Estimates, from a fitted model

Columns: ML-estimated hardness [GPa]; ML-estimated Debye temperature [K]; ML-estimated bulk modulus [GPa]
orthorhombic Co0.96Fe0.015Ni0.029Sb0.94Bi0.06S0.996 [Pbca, no. 61]: 9.2 390 112
KH3O2: 1.04 350 21.4
GaIrPt: 5.5 250 247
Li0.03Mg1.97Sn0.06Ge0.94: 4.80 460 52
HfN5RuTaVZr: 14.5 480 253
In6Y: 1.07 180 52
CuSb2Se6 [R3]: 1.39 180 32.3
Ba2Bi2S3Te2: 1.14 190 37.7
CrAs2: 7.1 430 121
AlMgPt: 6.5 300 117
B20Pt21Sn: 9.8 290 242
Ta3Ge: 9.4 260 200
Al2CePRu2: 8.6 350 130
Al0.1Mg2.56Ir5B2: 11.2 350 238
Ti0.03Ta0.97C: 20.7 600 346
LaNi4: 4.52 310 127